Within ML-DFT (r2SCAN), Co2 Ga1 Ir1 in P4/mmm, No. 123 is found to have an optical reflectivity R at 633 nm of 60.4 %.
Within ML-DFT (r2SCAN), PdPbBi in F-43m is found to have an optical reflectivity R at 633 nm of 65.9 %.
MnInHfS3 in Cmcm was studied in ML-DFT (r2SCAN), where its optical reflectivity R at 633 nm equals 33.2 %.
Al6 Cu1 Pd2 in P-3m1, No. 164 was studied in ML-DFT (r2SCAN), where its optical reflectivity R at 633 nm equals 80.5 %.
Au1 Fe1 Sr2 in Amm2, No. 38 was studied in ML-DFT (r2SCAN), where its optical reflectivity R at 633 nm equals 49.9 %.
Within ML-DFT (r2SCAN), Bi3Zr2Sc3 in Cmcm is found to have an optical reflectivity R at 633 nm of 46.0 %.
Ga1 Zn1 Zr6 in Pm-3, No. 200 was studied in ML-DFT (r2SCAN), where its optical reflectivity R at 633 nm equals 65.8 %.
Al4 Au2 Cu1 in C2/m, No. 12 was studied in ML-DFT (r2SCAN), where its optical reflectivity R at 633 nm equals 60.1 %.
Ga2 Ta1 V3 W3 Zr6 in P-3m1, No. 164 was studied in ML-DFT (r2SCAN), where its optical reflectivity R at 633 nm equals 56.8 %.
Within ML-DFT (r2SCAN), Al4 Au1 Ca2 Ir3 in Fddd, No. 70 is found to have an optical reflectivity R at 633 nm of 59.7 %.
Al1 Ru1 Y2 in Fm-3m, No. 225 was studied in ML-DFT (r2SCAN), where its optical reflectivity R at 633 nm equals 44.1 %.
Al1 Au1 Ba1 in P213, No. 198 was studied in ML-DFT (r2SCAN), where its optical reflectivity R at 633 nm equals 53.8 %.
Nb3ZnCu2Se7 in P4/mmm was studied in ML-DFT (r2SCAN), where its optical reflectivity R at 633 nm equals 34.6 %.
Within ML-DFT (r2SCAN), As3 Sb4 in P63/m, No. 176 is found to have an optical reflectivity R at 633 nm of 59.6 %.
Within ML-DFT (r2SCAN), Be5 Mn1 Zr1 in P4/mmm, No. 123 is found to have an optical reflectivity R at 633 nm of 53.3 %.
Within ML-DFT (r2SCAN), Pd7 Sb2 Te1 in I4/mmm, No. 139 is found to have an optical reflectivity R at 633 nm of 56.0 %.
Within ML-DFT (r2SCAN), Pd2 S1 Si1 Sr1 in I4mm, No. 107 is found to have an optical reflectivity R at 633 nm of 46.9 %.
La1 Mg2 Pt4 Zn1 in R-3m, No. 166 was studied in ML-DFT (r2SCAN), where its optical reflectivity R at 633 nm equals 66.7 %.
V3CuN in Pm was studied in ML-DFT (r2SCAN), where its optical reflectivity R at 633 nm equals 57.4 %.
Within ML-DFT (r2SCAN), Ag2 Ba6 Mg1 O1 in Pmna, No. 53 is found to have an optical reflectivity R at 633 nm of 53.9 %.
Within ML-DFT (r2SCAN), As2 Pd2 Pr1 in I4/mmm, No. 139 is found to have an optical reflectivity R at 633 nm of 50.2 %.
Ag1 Co2 Zr2 in Immm, No. 71 was studied in ML-DFT (r2SCAN), where its optical reflectivity R at 633 nm equals 56.9 %.
Ba2Rh3CuSb4 in P-4m2 was studied in ML-DFT (r2SCAN), where its optical reflectivity R at 633 nm equals 48.8 %.
Within ML-DFT (r2SCAN), Mg2ZrSc17Ir14 in P2 is found to have an optical reflectivity R at 633 nm of 58.9 %.
Within ML-DFT (r2SCAN), Au2 Ca1 Zn2 in Cmmm, No. 65 is found to have an optical reflectivity R at 633 nm of 75.7 %.
C1 Mg1 W2 in P63/mmc, No. 194 was studied in ML-DFT (r2SCAN), where its optical reflectivity R at 633 nm equals 50.9 %.
Au4 Ba1 Mg1 Sc2 in P-1, No. 2 was studied in ML-DFT (r2SCAN), where its optical reflectivity R at 633 nm equals 58.7 %.
Within ML-DFT (r2SCAN), LaTa10Ni8Pd in C2/m is found to have an optical reflectivity R at 633 nm of 58.5 %.
Y2Pd4InSn3 in P-4m2 was studied in ML-DFT (r2SCAN), where its optical reflectivity R at 633 nm equals 56.8 %.
Within ML-DFT (r2SCAN), In1 Pt1 Y4 in F-43m, No. 216 is found to have an optical reflectivity R at 633 nm of 50.8 %.
Within ML-DFT (r2SCAN), BaIr2B in R-3m is found to have an optical reflectivity R at 633 nm of 46.5 %.
Within ML-DFT (r2SCAN), AgMg7Al12 in R-3 is found to have an optical reflectivity R at 633 nm of 85.5 %.